Formula & Symmetry & System & Theory & Remark & Result \\
\hline
Sr3Cs4O9 & R3 & - & ML-GW (G₀W₀@r²SCAN) & - & predicted bandgap 5.10 eV \\
Ru in the Ir matrix (T = 750 K) & - & - & ML-r²SCAN & - & segregation free energy at grain boundaries (ΔF$_{seg}$) -0.07 eV \\
tetragonal Bi$_3$CrS$_9$Se$_2$Ta$_2$ & P4/mmm, tetragonal & - & ML-r²SCAN+rVV10 & - & plasma frequency 1.41 eV \\
rhombohedral AuNa$_3$Ni$_3$O$_9$Ru & R3, rhombohedral & - & ML-HSE06 & - & predicted bandgap 1.09 eV \\
tetragonal Al$_2$S$_2$Se & I4$_1$md, tetragonal & - & ML-HSEsol & - & predicted bandgap 3.97 eV \\
tetragonal Ba$_5$S$_{13}$Zr$_4$ (102) surface & I4/mmm, tetragonal & from the bulk band edges & ML-r²SCAN+rVV10 & - & VBM depth below vacuum 5.04 eV \\
orthorhombic Br$_3$ClCs$_2$Mg (051) surface & Immm, orthorhombic & from the bulk band edges & ML-HSE06 & - & VBM depth below vacuum 6.85 eV \\
non-crystalline InSnAlHfO$_x$ (In:Sn:Al:Hf = 66:22:7:5) & - & - & ML-r²SCAN+rVV10 & a learned potential made the glass & mass density ρ$_m$ 6.77 g/cc \\
orthorhombic Mg$_2$PdTi & Pmmn, orthorhombic & - & ML-r²SCAN & - & compression modulus 84 GPa \\
cubic BiK$_2$Rb & Fm-3m, cubic & - & ML-r²SCAN+rVV10 & - & shear modulus of elasticity 9.0 GPa \\
I2Mo3H & I-4m2 & - & ML-r²SCAN & - & room-temperature resistivity 80 micro-ohm cm \\
β-In$_{0.5}$Ga$_{1.5}$O$_3$/β-Al$_{0.25}$Ga$_{1.75}$O$_3$, pseudomorphic on β-Al$_{1.5}$In$_{0.5}$O$_3$(001) & - & - & an ML model of a dielectric-dependent hybrid + SOC & this method failed a lab check & conduction-band edge of β-Al$_{0.25}$Ga$_{1.75}$O$_3$ above that of β-In$_{0.5}$Ga$_{1.5}$O$_3$ 0.52 eV \\
In0.1875Ga0.8125As0.0625Sb0.9375/In0.6875Al0.25Ga0.0625As on GaAs(001) & - & - & ML-HSE06 + SOC & this method failed a lab check & valence-band edge of In$_{0.1875}$Ga$_{0.8125}$As$_{0.0625}$Sb$_{0.9375}$ above that of In$_{0.6875}$Al$_{0.25}$Ga$_{0.0625}$As 1.08 eV \\
non-crystalline Hf-Si-O-N (cation ratio Hf:Si = 87:13, N/(N+O) = 0.5) & - & - & ML-r²SCAN with HSE06's shift & a learned potential made the glass; this method failed a lab check & predicted band gap energy by the Tauc method 3.38 eV \\
non-crystalline Al-Si-B-O-N (cation ratio Al:Si:B = 48:27:25, N/(N+O) = 0.18) & - & - & ML-r²SCAN+rVV10 & a learned potential made the glass & per-atom formation energy -2.59 eV/atom \\
PtSi (100) on a SrPbO$_3$ (110) [Imma] substrate & - & - & ML-r²SCAN+rVV10 with HSE06 band edges & this method failed a lab check & electron injection barrier -0.55 eV \\